Estimated by a model fitted to DFT

According to ML-estimated DFT-HSE06, Mn on In's site next to W on Zn's site in InGaZnO4 (P2/m) (an ordered alloy) has a binding energy of the complex (positive = bound) for E_F = E_v + E_g/2 of 0.1 eV.